Rough figures, taken from calculations and perturbed at random

Task: estimate the approximate HSE06 result for N occupying one O site next to the Ta_Zr substitutional defect in monoclinic ZrO2 [P21/c].
Answer: stabilization energy of the pair in N_O(+4) + Ta_Zr(+1) → N_O–Ta_Zr(+5) -0.22 eV

Task: estimate the approximate HSE06 result for a V_O vacancy next to a H_i interstitial in zircon-type ZrSiO4.
Answer: fixed-charge binding energy (q = +3) -0.37 eV

Task: estimate the approximate HSE06 result for a nearest-neighbor pair of interstitial Cu and a Ba atom occupying a Hf site in m-HfO2.
Answer: binding energy (positive if they attract) (Ba_Hf(-2) + Cu_i(-1) → Ba_Hf–Cu_i(-3)) 0.11 eV

Q: What does approximate HSE06 give for the Hf-on-Ge substitution immediately neighbouring F on the O sublattice in quartz-type GeO2?
A: The pair binding energy at total charge +1 is 0.4 eV.

Q: What does approximate HSE06 give for the V_O-V_O complex in α-Al2O3?
A: The stabilization energy of the pair in v_O(+2) + v_O(+2) → v_O–v_O(+4) is -0.73 eV.

Task: estimate the approximate HSE06 result for C at a site normally held by O next to the V_O defect in β-Ga2O3 (remark: the host may rearrange around C_O–v_O(+4); the host may rearrange around C_O(+2)).
Answer: binding energy (attraction positive) for C_O(+2) + v_O(+2) → C_O–v_O(+4) -0.47 eV

Task: estimate the approximate HSE06 result for the As vacancy with the In-on-Ga substitution as its nearest neighbour in zinc-blende GaAs (remark: v_As can rearrange into a lower defect).
Answer: binding energy evaluated at the valence band's top 0.08 eV

Q: What does approximate HSE06 give for magnesium substituting for hafnium next to silicon in place of one hafnium atom in Hf0.5Zr0.5O2 in hafnia's polar orthorhombic form, with Hf and Zr in alternate (001) planes (remark: the host may rearrange around Mg_Hf–Si_Hf(+1); a lower state of Mg_Hf–Si_Hf(+1) may be missing; the host may rearrange around Mg_Hf(+1); a lower state of Mg_Hf(+1) may be missing)?
A: The binding energy at E_F = the host's own trapped hole's level is 1.45 eV.

Q: What does approximate HSE06 give for Si at a site normally held by B with one Si atom in place of a host B atom as its nearest neighbour in h-BN [P63/mmc]?
A: The equilibrium binding energy at the valence band's top is -0.64 eV.

Task: estimate the approximate HSE06 result for a nearest-neighbor pair of substitutional beryllium on the gallium sublattice and substitutional beryllium on the gallium sublattice in wurtzite GaN (remark: the host may rearrange around Be_Ga–Be_Ga(+1)).
Answer: complex binding energy, Be_Ga(0) + Be_Ga(0) + h⁺ → Be_Ga–Be_Ga(+1) 1.3 eV

Q: What does approximate HSE06 give for a vacant Si site and F occupying one O site side by side in HfSiO4 [I41/amd] (remark: the host may rearrange around F_O–v_Si(0); F_O–v_Si can rearrange into a lower defect; v_Si can rearrange into a lower defect)?
A: The binding energy (positive if they attract) (F_O(+1) + v_Si(-1) → F_O–v_Si(0)) is 2.48 eV.

Task: estimate the approximate HSE06 result for the C_O-Li_i complex in α-quartz SiO2 [P3221] (remark: C_O–Li_i(+1) is lower with its parts further apart).
Answer: pair binding energy at total charge +1 0.23 eV

Task: estimate the approximate HSE06 result for a nearest-neighbor pair of Ti substituting for In and Ga on the In site in bixbyite In2O3.
Answer: binding energy (positive if they attract) (Ga_In(+1) + Ti_In(+1) → Ga_In–Ti_In(+2)) 0.37 eV

Task: estimate the approximate HSE06 result for a nearest-neighbor pair of substitutional C on the N sublattice and Al in place of one Si atom in sinoite (Si2N2O).
Answer: binding energy (positive if they attract) (Al_Si(-1) + C_N(-1) → Al_Si–C_N(-2)) -1.56 eV

Task: estimate the approximate HSE06 result for the 1NN complex of one B atom in place of a host Al atom with one B atom in place of a host Al atom in wurtzite AlN (remark: some electrons of B_Al–B_Al(-2) may be the host's own).
Answer: charge-conserving binding energy for B_Al(0) + B_Al(0) + 2 e⁻ → B_Al–B_Al(-2) 1.17 eV

Q: What does approximate HSE06 give for the nearest-neighbour pair of substitutional Al on the Si site and the Al-on-Si substitution in silicon?
A: The binding energy associated with Al_Si(-1) + Al_Si(-1) + h⁺ → Al_Si–Al_Si(-1) is 0.19 eV.

Task: estimate the approximate HSE06 result for an aluminum atom occupying a silicon site paired with oxygen at a carbon site in 3C-SiC (remark: Al_Si(0) may not be converged).
Answer: neutral complex dissociation energy 3.47 eV

Task: estimate the approximate HSE06 result for chlorine on the sulfur site paired with substitutional chlorine on the sulfur sublattice in 2H-WS2 [P63/mmc] (remark: Cl_S–Cl_S(+2) has its parts in two layers).
Answer: energy lowering upon pairing, Cl_S(+1) + Cl_S(+1) → Cl_S–Cl_S(+2) 0.21 eV

Task: estimate the approximate HSE06 result for N occupying one O site and one Zr atom in place of a host La atom side by side in hexagonal La2O3 [P-3m1] (remark: the host may rearrange around N_O(+2)).
Answer: pair binding energy at total charge +3 0.83 eV

Task: estimate the approximate HSE06 result for the Li-on-Zn substitution and the Hf_In substitutional defect on neighbouring sites in crystalline InGaZnO4, with Ga and Zn ordered in rows.
Answer: pair binding energy at total charge +2 0.05 eV

Task: estimate the approximate HSE06 result for the first-neighbour pair formed by F occupying one O site and a single F atom replacing O in cubic Sc2O3 [Ia-3].
Answer: binding energy for E_F pinned at the host's own trapped hole's level -0.29 eV

Q: What does approximate HSE06 give for the N_O-H_i complex in bixbyite Y2O3?
A: The binding energy (attraction positive) for N_O(-1) + H_i(-1) → N_O–H_i(-2) is -0.33 eV.

Task: estimate the approximate HSE06 result for an empty Al lattice site and a single O vacancy side by side in rhombohedral LaAlO3 [R-3c] (remark: the host may rearrange around v_Al–v_O(+1); the host may rearrange around v_Al(-1)).
Answer: binding energy (positive if they attract) (v_Al(-1) + v_O(+2) → v_Al–v_O(+1)) 1.48 eV

Q: What does approximate HSE06 give for a single H interstitial with one N atom in place of a host O atom as its nearest neighbour in wurtzite ZnO (remark: N_O–H_i(+4) may not be converged; the host may rearrange around N_O(+3))?
A: The binding energy (Fermi level at the valence band's top) is -0.88 eV.